Surrogate-model predictions

ML-estimated r2SCAN+rVV10 predicts that P42/mnm CrO2(100) on P-3m1 HfS2(0001) (remark: this method failed a lab check: work of separation) has a work of separation of 0.4 J/m².
ML-estimated r2SCAN+rVV10 predicts that Ni3C(01-12) covered by PtSn(10-10) has a work of separation of 3.04 J/m².
ML-estimated r2SCAN+rVV10 predicts that MoO3(100) covered by BaS3(100) has a work of separation of 0.38 J/m².
ML-estimated r2SCAN+rVV10 predicts that Pt3Sn(111) on a δ-MoN-structured MoN(10−11) substrate (remark: this method has passed no lab check, and failed one on pairs that react) has a work of separation of 2.74 J/m².